Estimates from a network trained on simulations for real and hypothetical materials (not first-principles results)

BaTi2O5 [C2/m], (010) surface; ML-r2SCAN meta-GGA; surface energy: 0.93 J/m2
Ta(110)/monolayer PdSe₂; ML-r2SCAN+rVV10; unrelaxed work of separation: 5.60 J/m²
VCrFePtO₈ [Cmmm]; ML-r2SCAN meta-GGA; energy of formation: -1.73 eV/atom
Ag₂GeS₃ [Imm2], Ag_Ge; ML-r2SCAN with HSE06 band edges (remark: further charges may be stable); transition level above valence band (0/-1): 0.29 eV
MgMnTi₂O₆ (magnesium manganese titanium oxide) [R3̄], single Mn ↔ Mg site swap, charge: 0; ML-r2SCAN+U; energy to exchange two nearby atoms: 0.35 eV
Pr₂Rh₃Ge (praseodymium rhodium germanide) [R3̄m], (112̄3) surface plane; ML-RPBE; adsorption energy of H by RPBE: -0.60 eV
tetragonal HgCdTe₂(001) [zincblende (100)]/cubic Si(111) heterointerface; ML-r2SCAN+rVV10 with HSE06 band edges; valence offset (film less substrate): -0.14 eV
(1 0 2̄)-oriented DyCuTeSe surface [P2₁/c]; ML-r2SCAN+rVV10 (remark: 4f levels left out); ionization energy: 5.00 eV
cubic CaO(100)/tetragonal K₂PtCl₄(201) heterointerface, coincidence cell 2; ML-r2SCAN+rVV10 with HSE06 band edges; valence offset (film less substrate): 1.07 eV
LiSr2SiO4F [P21/m]; ML-r2SCANh (remark: without LO-TO splitting); top optical phonon: 986 cm-1
amorphous Si₀.₈₇Zr₀.₁₃O₁.₃₈₁N₀.₄₁₃; ML-r2SCAN with HSE06's shift (remark: a learned potential made the glass; this method failed a lab check); estimated Tauc gap: 4.44 eV
Ca-ended CaZrO₃(010) (orthorhombic perovskite structure) covered by Pb(111); ML-r2SCAN+rVV10 (remark: this method failed a lab check); work of separation: 0.57 J/m²
amorphous As₂₀Sb₁₀Te₇₀ (at.%); ML-r2SCAN+rVV10 (remark: a learned potential made the glass); Young's modulus: 20.0 GPa
C-ended Ti₃AlC(001) (antiperovskite structure) covered by Ag(111); ML-r2SCAN+rVV10 (remark: this method failed a lab check); work of separation: 2.18 J/m²
interface of Cd₀.₄₃₇₅Mg₀.₅₆₂₅S₀.₉₃₇₅Se₀.₀₆₂₅ with In₀.₅Al₀.₅As₀.₉₃₇₅Sb₀.₀₆₂₅ on GaSb(001); ML-HSE06 with spin–orbit coupling (remark: this method failed a lab check); electron barrier from the first layer into the second: -0.20 eV
SrSc2NbNi3O10 [Fd-3m]; ML-r2SCAN meta-GGA (remark: without LO-TO splitting); top optical phonon: 756 cm-1
NbSi [Cmcm], (111) surface; an ML model of the study of adsorption in HSE06 (starting from r2SCAN's structures); adsorption energy of CO by HSE06: -1.18 eV
Nd3OsO7 [Cmcm]; ML-r2SCAN meta-GGA; energy of formation: -2.94 eV/atom
SrZr0.5Ti0.5O3/LaAl0.25Sc0.75O3 on SrSnO3(001); an ML model of a dielectric-dependent hybrid with spin–orbit coupling (remark: this method failed a lab check); hole barrier from the first layer into the second: -0.15 eV
amorphous (Al₂O₃)₀.₃₂₅(TiO₂)₀.₅₀₃(SiO₂)₀.₁₇₂; ML-r2SCAN meta-GGA (remark: a learned potential made the glass); formation energy: -3.04 eV/atom
Zn₃MnO₄ (zinc manganese oxide) [I4/mmm], (1 1 0) surface plane; ML-r2SCAN+U; ionization energy: 4.32 eV
Sr₂Sc₂O₅ (strontium scandium oxide) [Cmcm]; ML-r2SCAN meta-GGA; bulk modulus: 122 GPa
amorphous N68B32 oxynitride with 54% N; ML-r2SCAN with HSE06's shift (remark: a learned potential made the glass; this method failed a lab check); estimated Tauc gap: 4.16 eV
ScBi3O6 [P21/m], (100) surface; ML-r2SCAN meta-GGA; ionization energy: 4.90 eV